Predictions of a model fitted to DFT for materials that may not exist (not simulated directly):

compound	symmetry	system	method	remark	result
AlP/Al$_{0.5625}$Ga$_{0.4375}$As$_{0.625}$P$_{0.375}$ heterojunction on a (110) Al$_{0.125}$Ga$_{0.875}$P substrate	-	-	ML-HSE06 with spin–orbit coupling	this method failed a lab check	ΔE$_{v}$ (AlP relative to Al$_{0.5625}$Ga$_{0.4375}$As$_{0.625}$P$_{0.375}$) -0.8 eV
cubic Al4 Ho1 Zr1	F-43m	(211) surface	ML-r²SCAN	-	E$_{ads}$ of CH$_{3}$ (r2SCAN) -0.1 eV
In0.8125Al0.1875As0.8125Sb0.1875/Al0.125Ga0.875As0.625Sb0.375 on InP(001)	-	-	ML-HSE06 with spin–orbit coupling	this method failed a lab check	ΔE$_{c}$ (Al$_{0.125}$Ga$_{0.875}$As$_{0.625}$Sb$_{0.375}$ relative to In$_{0.8125}$Al$_{0.1875}$As$_{0.8125}$Sb$_{0.1875}$) 0.4 eV
rhombohedral Ag3 Te8 Y3 Zr1	R-3m	-	ML-r2SCAN and r2SCAN+rVV10	-	ε$_{∞}$ 11
KHoS$_{2}$(10-14) [R-3m]/PrBr$_{3}$(11-20) [P6$_{3}$/m] interface	-	-	ML-r2SCAN+rVV10 with HSE06 band edges	4f levels left out	ΔE$_{v}$ (KHoS$_{2}$ relative to PrBr$_{3}$) 2.1 eV
tetragonal In1 Pd15 Y4	P4/mmm	-	ML-r²SCAN	-	B$_{0}$ 141 GPa
rhombohedral C1 Cl1 Gd2	R-3m	-	ML-GGA-PBEsol	-	intrinsic resistivity at 300 K 38 uOhm cm
tetragonal Cl2 Gd1 O2 Y1	P4mm	-	ML-r²SCAN	-	B$_{0}$ 81 GPa
trigonal C1 Fe12 N2	P312	(11-21) surface	ML-r²SCAN	-	E$_{vac}$ − E$_{F}$ 4.6 eV
t-ZrO$_{2}$	-	(110) surface, from the bulk band edges	ML-r²SCAN	-	VBM depth below vacuum 6.5 eV
monoclinic Mn1 O6 Pa1 Ru1	C2/c	-	ML-HSE06	-	estimated band-gap energy 1.4 eV
tetragonal Al1 Ga2 In3 S3	P4/m	-	ML-r2SCAN+rVV10	-	B$_{0}$ 38 GPa